Values estimated by a neural network for possibly hypothetical materials:

At the ML-r2SCAN+U and HSE06 level, DyO2H in Pnma shows a sum of infrared (IR) band intensities of 2385 km/mol.

At the ML-r²SCAN level, Re3Si6Sn3W2O27 in C2 shows a max. energy harvesting FoM of 1.45 GPa.

At the ML-r2SCAN+rVV10 level, Cu2TeO2S in Cc shows a DFT+SOC formation energy of -0.59 eV per atom.

According to ML-r2SCAN+rVV10, Hf4In3Te in Pmmn has a plasma frequency along the direction where it is lowest of 1.84 eV.

According to ML-r2SCAN+rVV10, Sr3Se2S in Cm has a c_V(298 K) of 0.319 kJ/(kg K).

According to ML-r2SCAN+U, Zn2V3O8 in P31c has an energy of the next same-spin conduction band above the lowest conduction band of 0.01 eV.

According to ML-r2SCAN + spin-orbit coupling, Tb2O2Te in I4/mmm has a conduction-band spin-splitting coefficient α of 0.0000 eV Å.

According to ML-r²SCAN, Ni2PdIr in Cmmm has a σ_abs/V for a small spherical nanoparticle in water at λ = 700–1350 nm of 2.36 μm²/μm³.

According to ML-r²SCAN, AgTcF5 in C2/c has a vibrational contribution to the free energy at 600 K of -119 meV atom⁻¹.

At the ML-r²SCAN level, SrB14C5 in I4/mcm shows a Poisson ratio of 0.170.

At the ML-r²SCAN level, Pd2NbTi3Mg10 in P4/mmm shows a bulk/shear modulus ratio of 1.65.

According to ML-r²SCAN, VIr8 in I4/mmm has a plasma frequency along the direction where it is lowest of 5.95 eV.

At the ML-r²SCAN level, Sr2Pd3Ga in Pmm2 shows an ω_p,max of 4.81 eV.

At the ML-r2SCAN+rVV10 level, Cmcm YGe(010) on P4/mbm Hf3Si2(110), fit 3 shows a work function of YGe minus that of Hf3Si2 of -1.51 eV.

According to ML-r2SCAN+rVV10 shifted to the HSE06 gap, Ca2Sr2Na4CsBr12Cl in R3 has a long-wavelength Δn of 0.0045.

At the ML-r²SCAN level, RuSn3ScZr in P63mc shows a C12 of 77 GPa.